Output of a DFT surrogate for materials that may not exist (not calculations):

formula; theory; unrelaxed work of separation [J/m²]
Fe(100)/ML MoSSe (Se side down); ML-r2SCAN+rVV10; 1.15
Ir(110)/ML HfS2; ML-r2SCAN+rVV10; 2.07
Pd(111)/ML MoS2; ML-r2SCAN+rVV10; 1.46
Au(110)/ML Bi2Te3; ML-r2SCAN+rVV10; 0.90
Nb(110)/ML SnS; ML-r2SCAN+rVV10; 4.46
Al(100)/ML GaS; ML-r2SCAN+rVV10; 0.27
In(001)/ML ZrNCl; ML-r2SCAN+rVV10; 0.29
Mo(111)/ML MoSSe (S side down); ML-r2SCAN+rVV10; 2.41
Sn(101)/ML ZrSe3; ML-r2SCAN+rVV10; 0.73
Sb(0001)/ML BiOI; ML-r2SCAN+rVV10; 0.23
monolayer HfS2 on Cr(110); ML-r2SCAN+rVV10; 2.41
monolayer SnSe on Ta(111); ML-r2SCAN+rVV10; 4.92